- Rh4GeP (space group R-3m): ML-r2SCAN mean interband ε2 from 800 to 2500 nm 19.2
- Cu8Fe2Pt4ZnZr6 (space group Cm, No. 8): ML-r2SCAN mean interband ε2 from 800 to 2500 nm 40.2
- Co9MnTa2 (space group P4/mmm, No. 123): ML-r2SCAN mean interband ε2 from 800 to 2500 nm 43.5
- CoMgPdSn (space group Pm, No. 6): ML-r2SCAN mean interband ε2 from 800 to 2500 nm 22.3